Machine-learning estimates, not calculations

compound	space group	case	functional	binding energy Eb (energy cost of separating the pair) for (Si(Hf)–C(i))[2-] from Si(Hf)[0] + C(i)[2-] [eV]
HfO2	Pca21	defect pair of C in an interstitial position and a Si atom occupying a Hf lattice site	estimated DFT-HSE06	1.74